Estimates, from a fitted model

Columns: ML-estimated lattice constant a [ångströms]; ML-estimated room-temperature thermal conductivity [W/(m K)]; ML-estimated Debye temperature [kelvin]; ML-estimated bulk modulus [GPa]
Fd-3m CuCo2S0.55Se3.45, 9.57, 3.4, 272, 100
R3c Li3NO3Se, 7.27, 2.1, 410, 44
Fm-3m AlKCs2F6, 9.09, 1.1, 268, 36
Pm-3m NiSr3, 7.62, 6.0, 154, 18
I4/mmm ScCu10Re2, 6.77, 22, 321, 160
P63/mmc Ti2Al0.56Ga0.44C, 3.080, 35, 668, 150
I4/mmm CrBe12, 7.17, 47, 1068, 130
F-43m CdRuEr4, 13.33, 1.0, 200, 71
Pm-3m GdBCl3, 8.54, 1.4, 230, 36
Fm-3m Au0.95Ge0.05, 6.68, 79, 149, 150
Fd-3m CuIr2Cd0.1S3.9, 10.18, 4.6, 258, 120
R-3m RuNiF6, 4.975, 3.1, 321, 30
Pm-3m CsSn0.45Ge0.55Br3, 7.04, 0.50, 145, 19
Pn-3m Pb2Cr3NdO8, 5.578, 1.9, 390, 150
I4/mmm LaNi2Ge1.27P0.73, 4.190, 16, 338, 110
P213 BiTl3O3, 9.06, 0.70, 134, 25
I41/acd CsC, 8.57, 1.5, 124, 15
P4/nmm MnEuTeF, 4.218, 2.2, 211, 47
Fm-3m InFe, 5.653, 10, 276, 90
P42/mnm Re0.85Mo0.15, 4.927, 24, 370, 350
Fm-3m Lu3TaO7, 7.63, 1.3, 404, 160
R3m Mo0.5Pb0.5Se2, 6.164, 1.1, 148, 32
I-43d H12Al3Si4, 8.02, 5.9, 375, 15
I4mm Ga3MnNd, 5.035, 13, 320, 80
Fm-3m Fe2GaSm, 6.35, 5.6, 304, 90
P-31c CoNaBaF6, 6.080, 1.6, 285, 42
P42/mnm Na3H3Pd, 6.72, 2.9, 324, 22
P63 Ho3BTeO9, 8.77, 1.8, 425, 150
R-3 PbNa8O6, 6.90, 3.5, 402, 57
Fm-3m FeLi2O2F, 4.119, 4.8, 589, 110
R-3 La7CoI12, 12.78, 0.63, 128, 19
P4/nmm DySeF, 3.996, 3.2, 298, 90